ML-HSE06 hybrid DFT gives an O-site vacancy in orthorhombic Pm4SnO8 [No. 62] (remark: further charges may be stable; 4f levels left out) a transition level above valence band (+1/0) of 3.52 eV.

ML-HSE06 hybrid DFT predicts that O-site F in tetragonal K4RuO4 [No. 87] (remark: further charges may be stable) has a transition level above valence band (+1/0) of 1.29 eV.

ML-r2SCAN+rVV10 with HSE06 band edges gives a S-site vacancy in tetragonal Ca4Sb2S [No. 139] (remark: further charges may be stable) a transition level above valence band (+1/0) of 1.03 eV.

ML-HSE06 hybrid DFT gives Ca on a lattice site in diamond (carbon) (remark: further charges may be stable) a transition level above valence band (+1/0) of 1.38 eV.

ML-r2SCAN with HSE06 band edges predicts that P on Si's site in SiO2 [P3221] (remark: further charges may be stable) has a transition level above valence band (+1/0) of 5.97 eV.

ML-r2SCAN with HSE06 band edges predicts that Ga-site Ag in rhombohedral Ga3O3(PO4) [No. 160] (remark: further charges may be stable) has a transition level above valence band (+1/0) of 1.47 eV.

ML-DD-RSH-CAM predicts that S-site O in rhombohedral BS (boron monosulfide) [No. 166] (remark: further charges may be stable) has a transition level above valence band (+1/0) of 0.13 eV.

ML-r2SCAN with HSE06 band edges predicts that a Li-site vacancy in monoclinic Li7MgGa3Al4O15 [No. 12] (remark: further charges may be stable) has a transition level above valence band (+1/0) of 0.58 eV.

ML-HSE06 hybrid DFT predicts that Zn-site Tb in monoclinic Zn2Sn2AsP3 [No. 5] (remark: further charges may be stable; 4f levels left out) has a transition level above valence band (+1/0) of 1.40 eV.

ML-r2SCAN with HSE06 band edges predicts that Si on the Mg site in orthorhombic Na2MgSiO4 [No. 33] (remark: further charges may be stable) has a transition level above valence band (+1/0) of 4.78 eV.

ML-DD-RSH-CAM gives an O-site vacancy in trigonal GaSnAsO6 [No. 163] (remark: further charges may be stable) a transition level above valence band (+1/0) of 3.72 eV.

ML-HSE06 hybrid DFT gives K-site Dy in rhombohedral KAl7Si2F30 [No. 148] (remark: further charges may be stable; 4f levels left out) a transition level above valence band (+1/0) of 7.96 eV.

ML-r2SCAN+rVV10 with HSE06 band edges gives a Fe-site vacancy in tetragonal Ti2Fe4AlSb [No. 123] (remark: further charges may be stable) a transition level above valence band (+1/0) of 0.64 eV.

ML-HSE06 hybrid DFT gives As-site C in hexagonal CaAs [No. 189] (remark: further charges may be stable) a transition level above valence band (+1/0) of 0.28 eV.

ML-r2SCAN with HSE06 band edges gives interstitial N in orthorhombic InAlN2 [No. 26] (remark: further charges may be stable) a transition level above valence band (+1/0) of 1.79 eV.

ML-r2SCAN with HSE06 band edges predicts that Mo on the Y site in monoclinic YMoN3 [No. 15] (remark: further charges may be stable) has a transition level above valence band (+1/0) of 2.10 eV.

ML-r2SCAN with HSE06 band edges gives interstitial O in BaMoO4 [I41/a] (remark: further charges may be stable) a transition level above valence band (+1/0) of 1.19 eV.

ML-HSE06 hybrid DFT predicts that Zn-site Bi in cubic CdZn3S4 [No. 215] (remark: further charges may be stable) has a transition level above valence band (+1/0) of 2.34 eV.

ML-HSE06 hybrid DFT gives Al-site Si in monoclinic GaAl2N3 [No. 8] (remark: further charges may be stable) a transition level above valence band (+1/0) of 4.68 eV.

ML-r2SCAN+rVV10 with HSE06 band edges gives Zn-site Tm in rhombohedral Zn3In2Se6 [No. 146] (remark: further charges may be stable; 4f levels left out) a transition level above valence band (+1/0) of 1.81 eV.

ML-r2SCAN+rVV10 with HSE06 band edges predicts that Se on the Si site in rhombohedral GaSiSe [No. 166] (remark: further charges may be stable) has a transition level above valence band (+1/0) of 0.52 eV.

ML-r2SCAN with HSE06 band edges predicts that Cl on O's site in ScVO4 [Cmcm] (remark: further charges may be stable) has a transition level above valence band (+1/0) of 3.18 eV.

ML-r2SCAN with HSE06 band edges predicts that Al on Mg's site in Mg2NF [I41/amd] (remark: further charges may be stable) has a transition level above valence band (+1/0) of 3.55 eV.

ML-DD-RSH-CAM predicts that As on Ge's site in ZnGeAs2 [I-42d] (remark: further charges may be stable) has a transition level above valence band (+1/0) of 0.97 eV.